Estimates, from a fitted model

Columns: ML-estimated Debye θ [kelvin]; ML-estimated formation enthalpy [eV atom⁻¹]; ML-estimated point of fusion [kelvin]
GeSe0.98S0.02 | 221 -0.28 860
Ag2BGaS4 | 272 -0.52 1100
intermetallic Ba3Pd2 | 134 -0.51 950
intermetallic CsFe2Bi2 | 150 -0.05 1000
Ge2LaO4Rh | 384 -2.12 1500
manganese selenide (Mn4Se3) | 257 -0.60 1300
K2Co2P2O7 | 395 -2.22 1300
AsBa2InS5 | 236 -1.39 1200
thallium phosphide (TlP2) | 190 -0.06 820
ordered NbSn0.5Ge0.5 | 319 -0.35 1700
Er3Ru2Si3 | 334 -0.89 2000
AlNNb2 | 512 -0.85 2200
barium nickel rhodium oxide (Ba3NiRhO6) | 293 -2.19 1600
LaAg0.2Sb2Au0.8 | 224 -0.82 1400
cerium indium telluride (Ce2InTe2) | 174 -1.35 1700
copper silver bismuth selenide (Cu2.88Ag0.12BiSe4) | 196 -0.22 900
intermetallic Ta0.52V0.48 (Im-3m) | 275 -0.04 2500
magnesium tungsten nitride (MgW2N) | 334 -0.26 2100
potassium rubidium fluoride (K0.97Rb0.03F) | 323 -2.95 1100
intermetallic NaIr2 | 261 0.01 1700
Cr0.79Ru0.21 | 490 0.06 1800
ScIn2Ge2 (P-3m1) | 244 -0.37 970
TmCl0.25Br0.75Cu4 | 252 -0.49 1300
N3SbTaTi (Fm-3m) | 416 -0.94 1800
Si2Mn | 729 -0.28 1500
magnesium cobalt silicide (Mg4Co7Si6) | 536 -0.40 1500
PrZr4Co | 212 -0.19 1200
strontium arsenide (SrAs2) | 243 -0.82 1300
lithium potassium fluoride (Li0.5K0.5F) | 431 -3.07 1000
LuTlSi | 210 -0.41 1400
scandium osmium phosphide (ScOs4P12) (Im-3) | 525 -0.62 1800
samarium hafnium telluride (Sm2HfTe5) (Pnma) | 203 -1.40 1700